Surrogate-model predictions for materials that may not exist (not first-principles results).

Crystal & Symmetry & Case & Functional & Remark & Result \\
\hline
Ba2HfO4 & Pbam & interstitial Ba, in the growth that favours it most & ML-r2SCAN with HSE06 band edges & further charges may be stable & formation energy with the Fermi level at midgap 2.29 eV \\
GaAs/GaP on InP(110) & - & - & ML-HSE06+SOC & this method failed a lab check & conduction band offset ΔE$_{c}$ (positive if lower in the first layer) 0.21 eV \\
AuSn/CdZnTe$_{2}$(110) contact & - & - & ML-r²SCAN & - & areal energy density of the interface 0.54 J/m2 \\
amorphous Zn0.9Ta0.1O0.7N0.3 on GaN & - & - & ML-r2SCAN with hybrid band edges & a learned potential made the glass; this method failed a lab check & conduction band discontinuity (insulator relative to the semiconductor) -0.47 eV \\